Estimates from a network trained on simulations for known or invented materials (not simulated directly):

Zr6NbSe5 (space group C2/m) by ML-r2SCAN → width of the hyperbolic region 0.000 eV
intermetallic CuBi2 (space group C2/c) by ML-r2SCAN → width of the hyperbolic region 0.000 eV
intermetallic La2MgAg3Ga4 (space group P-4m2) by ML-r2SCAN → width of the hyperbolic region 0.000 eV
zirconium aluminum selenide Zr4AlSe5 (space group C2/m) by ML-r2SCAN → width of the hyperbolic region 0.052 eV
intermetallic CaY3Pd4 (space group I4/mmm) by ML-r2SCAN → width of the hyperbolic region 0.000 eV
strontium iridium aluminum silicide SrIr2AlSi (space group P4/nmm) by ML-r2SCAN → width of the hyperbolic region 0.000 eV
vanadium rhenium nitride V6Re2N (space group C2/m) by ML-r2SCAN → width of the hyperbolic region 0.000 eV
Ni8BP2 (space group C2/m) by ML-r2SCAN → width of the hyperbolic region 0.000 eV
calcium scandium hafnium germanide Ca3ScHf2Ge6 (space group C2/m) by ML-r2SCAN → width of the hyperbolic region 0.000 eV
Co6Zn2Ga (space group I-4m2) by ML-r2SCAN+rVV10 → width of the hyperbolic region 0.000 eV
Zr2In2Ge3Rh3 (space group I4/mmm) by ML-r2SCAN → width of the hyperbolic region 0.000 eV
Sc6Zn2B2N (space group P4/mcc) by ML-r2SCAN → width of the hyperbolic region 0.000 eV
RhPtSnO6 (space group P-31c) by ML-r2SCAN → width of the hyperbolic region 0.000 eV
Ag4IrNi7 (space group P-3m1) by ML-r2SCAN → width of the hyperbolic region 0.000 eV
PtSc2Mg7 (space group P3m1) by ML-r2SCAN → width of the hyperbolic region 0.000 eV
TiRhMg (space group Cmcm) by ML-r2SCAN → width of the hyperbolic region 0.000 eV
zirconium titanium indium sulfide ZrTiInS (space group P63mc) by ML-r2SCAN → width of the hyperbolic region 0.000 eV
Cu2CoGe (space group P4mm) by ML-r2SCAN → width of the hyperbolic region 0.000 eV
scandium ruthenium boride ScRu2B3 (space group Cmcm) by ML-r2SCAN → width of the hyperbolic region 0.005 eV
Cu3VRe4 (space group P2/m) by ML-r2SCAN → width of the hyperbolic region 0.000 eV
Zr4SnC2Se (space group P-6m2) by ML-r2SCAN → width of the hyperbolic region 0.000 eV
Y16Al24SiAg7Rh32 (space group P-4m2) by ML-r2SCAN → width of the hyperbolic region 0.000 eV
Mg5Si5Pd6Rh4 (space group C2) by ML-r2SCAN → width of the hyperbolic region 0.000 eV
GeInCa3 (space group P21/m) by ML-r2SCAN → width of the hyperbolic region 0.261 eV
intermetallic V4CrAl (space group C2/m) by ML-r2SCAN → width of the hyperbolic region 0.000 eV
intermetallic Ag3Cu6Ga5 (space group Immm) by ML-r2SCAN → width of the hyperbolic region 0.000 eV
La4MnPtAg2 (space group P2/m) by ML-r2SCAN → width of the hyperbolic region 0.000 eV
intermetallic ZrGa2 (space group P6222) by ML-r2SCAN → width of the hyperbolic region 0.000 eV
Ca2La4Si3Sb6 (space group C2/m) by ML-r2SCAN → width of the hyperbolic region 0.000 eV
barium ruthenium lithium germanide Ba2RuLi6Ge (space group R-3m) by ML-r2SCAN → width of the hyperbolic region 0.000 eV
intermetallic BaIrAl6 (space group Pnma) by ML-r2SCAN → width of the hyperbolic region 0.000 eV
calcium palladium germanide Ca2Pd5Ge2 (space group P4/mmm) by ML-r2SCAN → width of the hyperbolic region 0.000 eV